Estimates for ideal, clean interfaces

surrogate r²SCAN+rVV10 predicts that a film of ZrAl3(001) on KPrS2(10-14) (remark: this method failed a lab check: work of separation) has a separation work of 0.71 J/m^2.

surrogate r²SCAN+rVV10 gives a film of fcc Co(100) on Mg2V2O7(010) (remark: this method failed a lab check: work of separation) a separation work of 1.57 J/m^2.

surrogate r²SCAN+rVV10 gives F-43m HoNiSb(110) on P63/mmc MoTe2(0001) a separation work of 0.77 J/m^2.

surrogate r²SCAN+rVV10 gives a film of Zr5Te4(100) on CaF2(110) (remark: this method failed a lab check: work of separation) a separation work of 0.56 J/m^2.